Values estimated by a neural network for known or invented materials

Task: estimate the ML model of a dielectric-dependent hybrid with spin–orbit coupling result for CaSn0.75Ti0.25O3/LaGa0.75Sc0.25O3 on BaSnO3(001) (remark: this method failed a lab check).
Answer: valence-band offset (CaSn₀.₇₅Ti₀.₂₅O₃ minus LaGa₀.₇₅Sc₀.₂₅O₃) -0.4 eV

Q: What does ML-r²SCAN+rVV10 with HSE06 band edges give for the GaP (110)/YVO₄ (100) heterojunction?
A: The valence-band offset (GaP minus YVO₄) is 3.4 eV.

Q: What does ML-r²SCAN give for CsNb(PO₄)₂ [P3̄, no. 147]?
A: The E_f is -2.6 eV atom⁻¹.

Q: What does ML-r²SCAN+rVV10 give for Se4ReBr4 [P4/ncc]?
A: The conduction-band effective mass is 3 m_0.

Q: What does ML-r²SCAN give for the (104) surface of Pt5Nb3 [P4/mmm]?
A: The E_vac − EF is 4.8 eV.

Q: What does ML-r²SCAN give for K₂SiTe₃O₁₂ [R3̄m, no. 166]?
A: The E_f is -1.6 eV atom⁻¹.

Q: What does ML-r²SCAN+rVV10 give for Fr₂KTlSe₃ [P2/c, no. 13]?
A: The hole effective mass is 3.0 m_0.

Q: What does ML-r²SCAN give for the interface between IrO₂ and H-terminated diamond (100)?
A: The interface energy is 1.3 J/m^2.

Q: What does ML-r²SCAN give for the (100) surface of MgTl3 [Pm-3m]?
A: The surface formation energy is 0.4 J/m^2.

Q: What does ML-r²SCAN with HSE06 band edges give for chlorine incorporated on the sulfur sublattice in ordered Hg₀.₅Zn₀.₅Se₀.₅S₀.₅ [R3m, no. 160] (in the growth that favours it most) (remark: further charges may be stable)?
A: The formation energy with the Fermi level at midgap is 0.3 eV.

Task: estimate the ML-r²SCAN+rVV10 result for AlSLa₅ [P4/nmm, no. 129].
Answer: E_f -0.8 eV atom⁻¹

Task: estimate the ML-r²SCAN+rVV10 with HSE06 band edges result for P42/mnm ZnF2(100) on P63mc InN(11-20).
Answer: valence-band offset (ZnF₂ minus InN) -2.8 eV